Machine-learning estimates, not calculations

| formula | symmetry | case | functional | remark | result |
|---|---|---|---|---|---|
| zinc blende SiC | - | Sb_Si-Co_i | ML-HSE06 | shallow levels aren't counted | (2+/+) defect level above the top of the valence band 2.02 eV |
| HfO2 | Pca2_1 | B_Hf-Zr_Hf | ML-predicted HSE06 | shallow levels aren't counted | (+/0) defect level above the top of the valence band 0.79 eV |
| hexagonal GaN | - | Y_Ga-Cl_i | surrogate HSE06 | shallow levels aren't counted | (0/-) defect level above the top of the valence band 2.46 eV |
| zinc blende CdTe | F-43m | W_Cd-W_Cd | surrogate HSE06 | shallow levels aren't counted | (3+/2+) defect level above the top of the valence band 0.2 eV |
| beta-Si3N4 | P63/m | Hf on Si's site next to Zr on Si's site | ML-predicted HSE06 | shallow levels aren't counted | (-/2-) defect level above the top of the valence band 4.74 eV |
| C | Fd-3m | Bi_C-v_C | ML-HSE06 | shallow levels aren't counted | (+/0) defect level above the top of the valence band 1.08 eV |
| sinoite (Si2N2O) | - | Y_Si-Li_i | ML-predicted HSE06 | shallow levels aren't counted | (+/0) defect level above the top of the valence band 0.7 eV |
| wurtzite AlN | P6_3mc | Ga_N-S_N | ML-estimated HSE06 | shallow levels aren't counted | (+/0) defect level above the top of the valence band 3.22 eV |